Estimates, from a fitted model

# ML-estimated energy gap [electron volts]; ML-estimated heat conductivity [W/(m K)]
In$_8$Se$_6$Te$_9$ | 1.10 0.73
K$_3$B$_6$Br$_{0.95}$Cl$_{0.05}$O$_{10}$ [R3m] | 6.59 2.1
CrKF$_2$Se$_6$ | 1.24 0.9
Ti$_{0.95}$Ta$_{0.05}$O$_2$ | 3.31 5.4
Mo0.09W0.91O2 | 1.03 12
HfDy$_4$SiS$_4$O$_6$ | 3.02 1.7
GaCdBiTe | 0.31 2.0
Er$_{0.05}$In$_{0.95}$Br [Cmcm] | 1.99 0.50
HgNd$_2$Se$_4$ | 1.45 0.9
CoSb$_{2.88}$In$_{0.12}$Te$_{0.004}$ | 0.23 4.9
Tl$_{0.03}$Cs$_{0.97}$Cl | 7.31 0.68
Zr$_{0.1}$Ti$_{0.9}$S$_3$ | 1.07 3.1
MoSnO$_4$ | 1.23 7.5
VMgNaO$_4$ | 3.49 3.5
MoW$_3$Gd$_2$O$_{12}$ | 1.32 3.2
Sr0.4Ba1.6RuO4 | 0.54 1.6
AlVSe$_2$O$_8$ | 2.80 2.3
ZrEu$_2$B$_2$O$_8$ | 3.30 4.9
LiNb0.9Ta0.1O3 | 3.86 3.4
Lu1.4Er0.6S3 [R-3c] | 2.78 2.4
KBi0.9In2.1Te5 | 1.00 0.48
GaAs$_{0.78}$P$_{0.22}$ | 1.70 13
TaRhIn$_{0.5}$Sn$_{0.5}$ | 0.62 4.4
Y3SbO7 | 4.85 2.0
Rb$_2$TeF$_6$ | 5.00 0.8
GaSeCl$_7$ | 3.28 1.0
Ir0.67Se1.98S0.02 | 0.70 3.6
tellurium disulfide (TeS$_2$) | 1.82 1.8
BaCuZnIrO6 | 0.61 2.3
Bi0.96O8Pb0.04TmV2 | 2.62 2.2
Ag$_3$Er$_2$CsS$_5$ | 2.38 0.64
B$_{0.5}$Ga$_{0.5}$N | 4.84 31